Output of a DFT surrogate for known or invented materials (not simulated directly)

ML-r2SCAN+rVV10 predicts that Cl₄I₂K₂Zr [C2/m, #12] has a hole effective mass mh* of 1.61 m_0. ML-r2SCAN+U gives B₂O₅V₂ [P2₁/c, #14] a hole effective mass mh* of 12.6 m_0. ML-r2SCAN+U predicts that CeF₈Na₂Ni [P1̄, #2] has a hole effective mass mh* of 8.1 m_0. ML-r2SCAN+rVV10 predicts that Bi₂Ge₄O₁₁S [P1̄, #2] has a hole effective mass mh* of 4.7 m_0. ML-DFT (r2SCAN) gives F₆NpPb [Fm3̄m, #225] a hole effective mass mh* of 17.3 m_0. ML-r2SCAN+rVV10, without spin-orbit coupling, averaged at 300 K, over all directions predicts that AsIn₄Rh₃S₁₀Zn [P2₁/c, #14] has a ⟨mh*⟩ of 1.35 m_0. ML-r2SCAN+rVV10 gives AsNa₂RbSe₄ [I4̄2m, #121] a hole effective mass mh* of 1.79 m_0. ML-r2SCAN+rVV10, averaged at 300 K gives sodium aluminum molybdate (NaAlMo₂O₈) [P1̄, #2] a ⟨mh*⟩ of 8.0 m_0. ML-r2SCAN+rVV10 gives H₆HoI₁₃Os₂ [C2, #5] a hole effective mass mh* of 2.67 m_0. ML-r2SCAN+rVV10 gives C₁₀H₁₂AlN₃O₂ [Pc, #7] a hole effective mass mh* of 5.8 m_0. ML-r2SCAN+rVV10 predicts that K₂OSe₂Ti [C2/m, #12] has a hole effective mass mh* of 2.12 m_0. ML-r2SCAN+rVV10 predicts that Sr6Bi3P [P21/c] has a hole effective mass mh* of 1.72 m_0. ML-r2SCAN+rVV10 gives K₂Te₄TlV [I4̄2m, #121] a hole effective mass mh* of 0.88 m_0. ML-r2SCAN+rVV10 gives C₇H₇NO₆Zn [C2/c, #15] a hole effective mass mh* of 5.7 m_0. ML-r2SCAN+rVV10 predicts that HgK₄Sb₂ [R3m, #160] has a hole effective mass mh* of 2.40 m_0. ML-r2SCAN+rVV10 predicts that Ca₂MgSb₂ [Pnma, #62] has a hole effective mass mh* of 0.40 m_0.